Learned estimates of DFT results for possibly hypothetical materials (not simulated directly):

formula	symmetry	theory	bulk modulus B [GPa]
CaBiAsO	P6₃mc	ML-r2SCAN meta-GGA	50
V₄WSi₃	I4/mcm	ML-r2SCAN meta-GGA	222